Values estimated by a neural network for real and hypothetical materials (not simulated directly)

[ML-r2SCAN with HSE06 band edges] Fe3Si on Si(110), with segregated Cl (remark: this method failed a lab check): Schottky barrier to the conduction band = 0.39 eV
[ML-r2SCAN with HSE06 band edges] V3Pd/GaN (0001) stack (remark: this method failed a lab check): Schottky barrier to the conduction band = 0.39 eV